Estimated by a model fitted to DFT

| Compound | Theory | Remark | Ideal work of separation [J/m2] |
|---|---|---|---|
| monoclinic CoGe(100)/cubic SrO(100) interface | ML-r²SCAN+rVV10 | this method failed a lab check: work of separation | 1.21 |
| P6422 TaSi2(10-11) on I4/mmm VNi3(001) | ML-r²SCAN+rVV10 | - | 4.79 |
| rhombohedral Bi(0001)/W(100) [Im-3m] interface | ML-r²SCAN+rVV10 | - | 2.2 |
| I41/amd MoB(001) on F-43m SiC(110) | ML-r²SCAN+rVV10 | this method failed a lab check: work of separation | 3.35 |
| rhombohedral AgInO2(01-12)/cubic Ag2O(100) interface | ML-r²SCAN+rVV10 | - | 1.26 |
| hexagonal YB2(11-20)/orthorhombic LaRhO3(100) interface | ML-r²SCAN+rVV10 | this method failed a lab check: work of separation | 4.34 |
| thortveitite-structured Y2Si2O7(110) with a Ga(010) overlayer | ML-r²SCAN+rVV10 | this method failed a lab check: a work of adhesion's change between two substrates | 0.73 |
| cubic LuMg(100)/hexagonal YGa2(0001) interface | ML-r²SCAN+rVV10 | - | 3.03 |
| P42/nmc ZrO2(001) on P2/c InTaO4(110) | ML-r²SCAN+rVV10 | - | 1.48 |
| Fm-3m Co2FeGa(111) on P-6m2 TaN(11-20) | ML-r²SCAN+rVV10 | - | 4.66 |
| cubic Mo3Ga(111)/trigonal La2O2S(0001) interface | ML-r²SCAN+rVV10 | this method failed a lab check: work of separation | 2.53 |
| P63/mmc Ti2AlN(10-10) on Fm-3m Rh(111) | ML-r²SCAN+rVV10 | - | 3.2 |